# Estimates from a network trained on simulations for possibly hypothetical materials

compound; space group; case; functional; remark; result
Cu2P; Pnma; -; ML-r2SCAN; -; shear modulus 37.2 GPa
TaB2 (10-12) deposited on AlN (10-10); -; -; ML-r²SCAN+rVV10 with HSE06 band edges; this method failed a lab check; electron barrier 2.56 eV
amorphous Si49Ge29Se22; -; -; ML-r²SCAN+rVV10; a learned potential made the glass; Young's modulus 73 GPa
Mn solute in hcp Co at 650 K; -; -; ML-r2SCAN; -; free energy of segregation to grain boundaries -0.22 eV
amorphous Sb18Sn17Ge17Te48; -; -; ML-r²SCAN+rVV10; a learned potential made the glass; formation energy -0.01 eV/atom
a-Fe44Ti43P13 (at.%); -; -; ML-r2SCAN; "a learned potential made the glass; the modulus is about 15% above a fully relaxed glass's"; Young's modulus 129 GPa
junction between Zn0.875Cd0.125S0.625Te0.375 and AlAs0.3125P0.625Sb0.0625, coherently strained to (001)-oriented GaAs0.375P0.625; -; -; ML-HSE06 + spin-orbit coupling; this method failed a lab check; electron barrier from the first layer into the second -0.28 eV
Ti3Ni2Pt6Cu; P4/mmm; -; ML-r2SCAN; -; formation energy -0.78 eV/atom
TaC (100) on LiZnN (100); -; -; ML-r²SCAN+rVV10; this method failed a lab check; work of separation 2.18 J/m²
junction between Ba0.5Sr0.5Ti0.5Ge0.5O3 and La0.5Bi0.5Al0.25Sc0.75O3, coherently strained to (001)-oriented SrZrO3; -; -; an ML model of a dielectric-dependent hybrid + spin-orbit coupling; this method failed a lab check; hole barrier from the first layer into the second -0.42 eV
Sr5Y2Bi3Br2N3O25; P-1; -; ML-r2SCAN; -; electron effective mass 4.3 m_e
VRuO4; P21/c; V and Ru on each other's sites, charge: 0; ML-r2SCAN; -; energy to exchange two nearby atoms 0.01 eV